Compound; Theory; Remark; ΔE_c (second layer relative to the first layer) [eV]
In0.6875Al0.1875Ga0.125P/GaAs1−xPx (x = 0.3125) heterojunction, pseudomorphic on GaAs(001); ML-HSE06 with spin–orbit coupling; this method failed a lab check; 0.02
In0.9375Al0.0625As0.9375Sb0.0625/In0.75Al0.25As0.875P0.125 on InP(001); ML-HSE06 with spin–orbit coupling; this method failed a lab check; 0.33
GaP1−xSbx (x = 0.8125)/AlAs1−xSbx (x = 0.5) heterojunction, pseudomorphic on GaSb(001); ML-HSE06 with spin–orbit coupling; this method failed a lab check; 0.27
GaSb/In0.5Ga0.5As0.75P0.25 heterojunction, pseudomorphic on GaAs(001); ML-HSE06 with spin–orbit coupling; this method failed a lab check; -0.38
In0.375Al0.3125Ga0.3125P/In0.0625Ga0.9375As0.4375P0.5625 heterojunction, pseudomorphic on Ge(001); ML-HSE06 with spin–orbit coupling; this method failed a lab check; 0.04
Al0.75Ga0.25As0.1875P0.8125/GaAs1−xPx (x = 0.625) heterojunction, pseudomorphic on Zn0.375Mg0.625S(001); ML-HSE06 with spin–orbit coupling; this method failed a lab check; 0.43
ZnSe/In0.875Ga0.125As0.5625P0.4375 heterojunction, pseudomorphic on InP(110); ML-HSE06 with spin–orbit coupling; this method failed a lab check; -0.31
CdSe1−xTex (x = 0.6875)/InxGa1−xSb (x = 0.0625) heterojunction, pseudomorphic on InP(001); ML-HSE06 with spin–orbit coupling; this method failed a lab check; 0.40
HgxZn1−xTe (x = 0.375)/CdxMg1−xTe (x = 0.75) heterojunction, pseudomorphic on MgS0.125Se0.0625Te0.8125(001); ML-HSE06 with spin–orbit coupling; this method failed a lab check; 0.41
Si1−xGex (x = 0.6875)/Si1−xGex (x = 0.4375) heterojunction, pseudomorphic on Si(001); ML-HSE06 with spin–orbit coupling; this method failed a lab check; -0.10
Al0.6875Ga0.3125Sb/In0.8125Al0.0625Ga0.125As0.25P0.75 on InP(001); ML-HSE06 with spin–orbit coupling; this method failed a lab check; -0.60
InxGa1−xAs (x = 0.125)/ZnxCd1−xS (x = 0.5) heterojunction, pseudomorphic on In0.4375Ga0.5625P(001); ML-HSE06 with spin–orbit coupling; this method failed a lab check; -0.07